Surrogate-model predictions

Task: estimate the estimated r2SCAN+rVV10 result for ZnSe(110) [F-43m] on top of PdS2(001) [Pbca].
Answer: interfacial work of separation 0.26 J/m²

Task: estimate the estimated r2SCAN+rVV10 result for Pmmn TaNi3(001) on I4/mmm ZrH2(112).
Answer: interfacial work of separation 3.37 J/m²

Task: estimate the estimated r2SCAN+rVV10 result for Y3TaO7(110) [C222_1] on top of BaTiF6(11-20) [R-3m].
Answer: interfacial work of separation 0.72 J/m²

Task: estimate the estimated r2SCAN+rVV10 result for ZrRu(100) [Pm-3m] on top of Li(110) [Im-3m].
Answer: interfacial work of separation 2.63 J/m²

Q: What does estimated r2SCAN+rVV10 give for MoP2(010) [Cmc2_1] on top of MoSi2(001) [I4/mmm]?
A: The interfacial work of separation is 2.01 J/m².

Task: estimate the estimated r2SCAN+rVV10 result for Cmcm Ta3N5(001) on I41/amd TiO2(101).
Answer: interfacial work of separation 2.02 J/m²

Q: What does estimated r2SCAN+rVV10 give for Ir2Si(010) [Pnma] on top of Pd5B2(100) [C2/c]?
A: The interfacial work of separation is 3.79 J/m².

Q: What does estimated r2SCAN+rVV10 give for SrMg(100) [Pm-3m] on top of HfC(100) [Fm-3m]?
A: The interfacial work of separation is 1.69 J/m².

Task: estimate the estimated r2SCAN+rVV10 result for Ru5Si3(110) [Pbam] on top of Pd3Sn(110) [Pm-3m].
Answer: interfacial work of separation 4.19 J/m²

Q: What does estimated r2SCAN+rVV10 give for LaS(100) [Fm-3m] on top of Co2MnAl(111) [Fm-3m]?
A: The interfacial work of separation is 2.18 J/m².

Task: estimate the estimated r2SCAN+rVV10 result for NiSb(10-11) [P6_3/mmc] on top of AlInAs2(100) [P-4m2] [zincblende (110)] (remark: this method failed a lab check: work of separation).
Answer: interfacial work of separation 1.47 J/m²

Q: What does estimated r2SCAN+rVV10 give for Na(110) [Im-3m] on top of K(100) [Im-3m]?
A: The interfacial work of separation is 0.27 J/m².